Compound & Symmetry & Functional & Elastic shear modulus [GPa] \\
\hline
Hf8Nb7MoH16W3C3 & P-6m2 & ML-DFT (r2SCAN) & 95 \\